{"compound": "orthorhombic ErTl₂", "space_group": "Cmmm, #65", "method": "ML-DFT-r2SCAN", "elastic shear modulus [GPa]": 26}
{"compound": "monoclinic K₄SmY₃Nb₄Al₄O₂₄", "space_group": "Cc, #9", "method": "ML-DFT-r2SCAN", "elastic shear modulus [GPa]": 84}
{"compound": "Fr2RbF3", "space_group": "Immm", "method": "ML-DFT-r2SCAN", "elastic shear modulus [GPa]": 10}
{"compound": "In2Bi", "space_group": "Cmcm", "method": "ML-r2SCAN+rVV10", "elastic shear modulus [GPa]": 10}